Machine-learning estimates, not calculations

estimated r2SCAN+rVV10 run on nickel(111)/Mg2NF(100) interface (remark: this method failed a lab check: work of separation) finished: work of separation = 1.5 J/m²
estimated r2SCAN+rVV10 run on cobalt aluminide (110) on a rock salt-type zirconium carbide (110) substrate (remark: this method has passed no lab check, and failed one on pairs that react) finished: work of separation = 3.79 J/m²
estimated r2SCAN+rVV10 run on gallium(010) on a fluorite-type ceria(111) substrate (remark: this method failed a lab check: a work of adhesion's change between two substrates) finished: work of separation = 1.62 J/m²
estimated r2SCAN+rVV10 run on P63/mcm Zr5Al3C(0001) on P6/mmm TaB2(0001) finished: work of separation = 4.66 J/m²
estimated r2SCAN+rVV10 run on P63/mmc NbSe2(0001) on I4/mcm Nb5Ge3(110) finished: work of separation = 2.01 J/m²
estimated r2SCAN+rVV10 run on Cmcm YGe3(010) on Pm-3m TiRe(100) finished: work of separation = 4.52 J/m²
estimated r2SCAN+rVV10 run on Pm-3m LuPd(110) on P4/mbm Hf3Ge2(110) finished: work of separation = 3.07 J/m²
estimated r2SCAN+rVV10 run on Ni3Sn4(001)/YPd3(110) interface finished: work of separation = 2.83 J/m²
estimated r2SCAN+rVV10 run on VRh3(110)/silver(100) interface finished: work of separation = 2.94 J/m²
estimated r2SCAN+rVV10 run on Pnma CaZrO3(001) on R-3m CaCN2(11-20) finished: work of separation = 1.35 J/m²
estimated r2SCAN+rVV10 run on P-3m1 TiTe2(0001) on Fd-3m ZrMo2(100) finished: work of separation = 1.91 J/m²
estimated r2SCAN+rVV10 run on Ta3B2(110)/ThGe(100) interface finished: work of separation = 3.14 J/m²
estimated r2SCAN+rVV10 run on YMg(100)/lithium fluoride (100) interface (remark: this method failed a lab check: work of separation) finished: work of separation = 0.48 J/m²
estimated r2SCAN+rVV10 run on thorium monoselenide (100)/Co2MnSn(111) interface finished: work of separation = 3.01 J/m²
estimated r2SCAN+rVV10 run on cadmium(0001)/trinickel phosphide (100) interface finished: work of separation = 1.94 J/m²
estimated r2SCAN+rVV10 run on AgLaOS(001)/rubidium calcium fluoride (100) interface finished: work of separation = 0.65 J/m²
estimated r2SCAN+rVV10 run on magnesium cyanamide (11-20)/zinc antimonate (100) interface finished: work of separation = 0.94 J/m²
estimated r2SCAN+rVV10 run on nickel(111) on a CuAl2-type ditantalum silicide (101) substrate (remark: this method has passed no lab check, and failed one on pairs that react) finished: work of separation = 4.44 J/m²
estimated r2SCAN+rVV10 run on YGe3(021)/aluminum diboride (0001) interface finished: work of separation = 1.89 J/m²
estimated r2SCAN+rVV10 run on I4/m Zr5Te4(110) on P63/mmc Ti(10-10) finished: work of separation = 2.21 J/m²
estimated r2SCAN+rVV10 run on Nb3Si2(100)/lead(110) interface finished: work of separation = 2.12 J/m²
estimated r2SCAN+rVV10 run on thorium monoselenide (100)/RbSmO2(0001) interface (remark: this method failed a lab check: work of separation) finished: work of separation = 0.2 J/m²
estimated r2SCAN+rVV10 run on TmTl(111)/silicon ditelluride (0001) interface finished: work of separation = 1.98 J/m²
estimated r2SCAN+rVV10 run on potassium(111)/Ti2AlN(0001) interface finished: work of separation = 1.09 J/m²